Machine-learning estimates, not calculations

Calculations on P63/mmc Mg(0001) on P63/mmc BaAgSb(0001) with ML-r²SCAN+rVV10 (remark: this method failed a lab check: work of separation) yield a work of separation of 0.38 J/m².
With ML-r²SCAN+rVV10, we obtain for cubic Ta$_3$Al$_2$C(100) on top of orthorhombic Y$_4$C$_5$(110) a work of separation of 3.17 J/m².
With ML-r²SCAN+rVV10, we obtain for cubic ScSb(100) on top of cubic ScPt$_3$(111) a work of separation of 2.39 J/m².
With ML-r²SCAN+rVV10, we obtain for Pm-3m YMg(110) on Fm-3m HoS(100) a work of separation of 1.34 J/m².
Calculations on CuAu-type NbIr(110) on top of bcc Cr(110) with ML-r²SCAN+rVV10 yield a work of separation of 4.75 J/m².
Calculations on P4mm BaTiO3(100) on Pm-3m KZnF3(110) with ML-r²SCAN+rVV10 yield a work of separation of 0.98 J/m².
With ML-r²SCAN+rVV10, we obtain for tetragonal BaS$_3$(001) on top of β-CdUO$_4$(010) a work of separation of 0.59 J/m².
With ML-r²SCAN+rVV10, we obtain for monoclinic TiO(201) on top of rhombohedral RbTbSe$_2$(10$\bar{1}$1) (remark: this method failed a lab check: work of separation) a work of separation of 1.13 J/m².
With ML-r²SCAN+rVV10, we obtain for orthorhombic Ag$_2$BaSnS$_4$(010) on top of InSe(0001) [P6$_3$/mmc] a work of separation of 0.23 J/m².
With ML-r²SCAN+rVV10, we obtain for cubic CoSi$_2$(110) on top of cubic NbN(100) a work of separation of 2.41 J/m².
Calculations on orthorhombic YGe$_3$(001) on top of orthorhombic ZrTe$_5$(010) with ML-r²SCAN+rVV10 yield a work of separation of 0.58 J/m².
Calculations on hexagonal Be(0001) on top of rhombohedral MgPSe$_3$(0001) with ML-r²SCAN+rVV10 (remark: this method failed a lab check: work of separation) yield a work of separation of 0.25 J/m².
Calculations on hexagonal TiB$_2$(10$\bar{1}$1) on top of monoclinic Te$_2$O$_5$(100) with ML-r²SCAN+rVV10 (remark: this method failed a lab check: work of separation) yield a work of separation of 3.23 J/m².
With ML-r²SCAN+rVV10, we obtain for rhombohedral CaGa$_2$As$_2$(11$\bar{2}$0) on top of cubic AlAs(110) a work of separation of 0.93 J/m².
Calculations on cubic V$_3$Ge(111) on top of cubic SrTl(111) with ML-r²SCAN+rVV10 yield a work of separation of 2.1 J/m².
With ML-r²SCAN+rVV10, we obtain for cubic TiRu(110) on top of cubic TiW(100) [bcc (100)] a work of separation of 4.46 J/m².
Calculations on orthorhombic InBr(010) on top of tetragonal HgCdTe$_2$(100) [zincblende (110)] with ML-r²SCAN+rVV10 yield a work of separation of 0.28 J/m².
Calculations on orthorhombic Pd$_2$B(010) on top of cubic Ge(110) with ML-r²SCAN+rVV10 (remark: this method failed a lab check: work of separation) yield a work of separation of 2.4 J/m².
Calculations on α-W(110) on top of trigonal La$_2$O$_2$S(01$\bar{1}$1) with ML-r²SCAN+rVV10 (remark: this method failed a lab check: work of separation) yield a work of separation of 1.45 J/m².
Calculations on Pn-3m SiC2N4(100) on P42/mnm MnF2(110) with ML-r²SCAN+rVV10 yield a work of separation of 1.19 J/m².
With ML-r²SCAN+rVV10, we obtain for antiperovskite Ti$_3$AlC(111) on top of cubic BaMoO$_3$(111) a work of separation of 3.86 J/m².
Calculations on P63/mcm Zr5Al3C(10-10) on Pm-3m MgAg(110) with ML-r²SCAN+rVV10 yield a work of separation of 2.58 J/m².
With ML-r²SCAN+rVV10, we obtain for a Zn(0001)/ilmenite-structured MgTiO$_3$(0001) stack (remark: this method failed a lab check: a work of adhesion's change between two substrates) a work of separation of 0.71 J/m².
With ML-r²SCAN+rVV10, we obtain for D88 Ti$_5$Si$_3$(10$\bar{1}$0) on top of bct In(110) a work of separation of 2.65 J/m².